Machine-learning estimates, not calculations

[ML-HSE06] polar orthorhombic HfO2, Mn_Hf substitution paired with a Be_i interstitial (remark: shallow levels aren't counted): energy of the +4/+3 transition below the conduction band bottom = 5.81 eV
[ML-estimated r2SCAN] ZnTe (F-43m), Lu migration by the interstitial mechanism, zinc-blende, charge +1: kinetic barrier to long-range diffusion = 1.31 eV